{"formula": "KO2Pr", "sg": "#116", "xc": "ML-DFT-HSE06", "remark": "4f levels left out", "predicted Eg [eV]": 4.7}
{"formula": "CsC4O2N2H3S", "sg": "C2/m", "xc": "ML-DFT-HSE06", "predicted Eg [eV]": 3.9}
{"formula": "GePbS4Se4Sr6", "sg": "#1", "xc": "ML-DFT-HSE06", "predicted Eg [eV]": 2.1}
{"formula": "CoLaO5Sr2", "sg": "#129", "xc": "ML-DFT-HSE06", "predicted Eg [eV]": 2.8}
{"formula": "MgP12Si6Zn5", "sg": "#1", "xc": "ML-HSEsol", "predicted Eg [eV]": 2.1}
{"formula": "O14Ru4Tl3", "sg": "#5", "xc": "ML-DFT-HSE06", "predicted Eg [eV]": 0.3}
{"formula": "Al2As4B5N7Na12", "sg": "#38", "xc": "ML-DD-RSH-CAM", "predicted Eg [eV]": 2.9}
{"formula": "Eu2BN2I", "sg": "P21/m", "xc": "ML-DFT-HSE06", "predicted Eg [eV]": 2.0}